Machine-learning estimates, not calculations

Task: estimate the surrogate hybrid DFT (HSE06) result for Sc on Si's site next to interstitial O in 4H-SiC (P63mc).
Answer: Eb (> 0 is attractive) for Fermi energy at the valence band edge 1.5 eV

Q: What does surrogate hybrid DFT (HSE06) give for a pair made of a vacant nitrogen site and a vacant nitrogen site in wurtzite gallium mononitride (P6_3mc, no. 186)?
A: The Eb (> 0 is attractive) for neutral pair from neutral constituents is 1.07 eV.

Q: What does ML-estimated hybrid DFT (HSE06) give for a pair made of an interstitial manganese atom and a zirconium-on-hafnium substitution in monoclinic hafnium dioxide (P2_1/c, no. 14) (remark: shallow levels aren't counted)?
A: The (+1/0) donor level below the conduction band is 2.28 eV.

Task: estimate the ML-estimated hybrid DFT (HSE06) result for a pair made of an interstitial potassium atom and a calcium-on-silicon substitution in quartz (silicon(IV) oxide) (P3_221, no. 154).
Answer: Eb (> 0 is attractive) for Fermi energy at mid-gap 2.68 eV

Task: estimate the surrogate hybrid DFT (HSE06) result for a pair made of a tantalum-on-titanium substitution and a lanthanum-on-strontium substitution in tetragonal strontium titanium oxide (I4/mcm, no. 140).
Answer: Eb (> 0 is attractive) for neutral pair from neutral constituents -0.18 eV

Q: What does ML-hybrid DFT (HSE06) give for a pair made of an interstitial potassium atom and a fluorine-on-oxygen substitution in monoclinic zirconium oxide (P2_1/c, no. 14)?
A: The Eb (> 0 is attractive) for neutral pair from neutral constituents is 0.43 eV.

Task: estimate the ML-hybrid DFT (HSE06) result for a pair made of an iodine-on-germanium substitution and a barium-on-germanium substitution in zinc-blende Si0.5Ge0.5 (F-43m, no. 216) (an ordered alloy) (remark: shallow levels aren't counted).
Answer: (0/-1) acceptor level above the valence band 1.02 eV

Task: estimate the ML-estimated hybrid DFT (HSE06) result for a pair made of a vacant oxygen site and an oxygen-on-indium antisite in cubic indium sesquioxide.
Answer: Eb (> 0 is attractive) for O(In)′ + Vac(O)•• ⇌ (O(In)–Vac(O))• 2.33 eV

Q: What does ML-DFT (r2SCAN) give for interstitial bromine diffusion in bixbyite scandium(III) oxide (q = +1)?
A: The migration barrier is 1.6 eV.

Q: What does ML-hybrid DFT (HSE06) give for a pair made of an interstitial potassium atom and an iron-on-copper substitution in cuprite (dicopper oxide) (remark: shallow levels aren't counted)?
A: The (+2/+1) double donor level above the valence band is 0.63 eV.

Task: estimate the ML-hybrid DFT (HSE06) result for a pair made of an interstitial carbon atom and a vacant aluminum site in wurtzite aluminium nitride (P6_3mc, no. 186) (remark: shallow levels aren't counted).
Answer: (+3/+1) transition level above the valence band 0.81 eV

Task: estimate the estimated hybrid DFT (HSE06) result for a pair made of a potassium-on-silicon substitution and a carbon-on-nitrogen substitution in sinoite (disilicon dinitride oxide) (remark: shallow levels aren't counted).
Answer: (-3/-4) transition level below the conduction band 1.8 eV

Q: What does ML-predicted hybrid DFT (HSE06) give for a pair made of a single vacancy and a substitutional gallium dopant in carbon (Fd-3m, no. 227) (remark: shallow levels aren't counted)?
A: The (+1/0) donor level above the valence band is 0.52 eV.

Task: estimate the surrogate hybrid DFT (HSE06) result for a pair made of a substitutional antimony dopant and a substitutional chlorine dopant in c-elemental silicon.
Answer: Eb (> 0 is attractive) for Cl(Si)• + Sb(Si)• ⇌ (Cl(Si)–Sb(Si))•• 0.56 eV

Q: What does estimated hybrid DFT (HSE06) give for a pair made of a gallium-on-titanium substitution and a silver-on-titanium substitution in rutile titanium(IV) oxide?
A: The Eb (> 0 is attractive) for Ag(Ti)′′′ + Ga(Ti)′ ⇌ (Ag(Ti)–Ga(Ti))′′′′ is -0.14 eV.

Task: estimate the ML-predicted hybrid DFT (HSE06) result for W on Hf's site next to interstitial Na in HfZrO4 (Pc) (an ordered alloy).
Answer: Eb (> 0 is attractive) for W(Hf)•• + Na(i)• ⇌ (W(Hf)–Na(i))••• 0.02 eV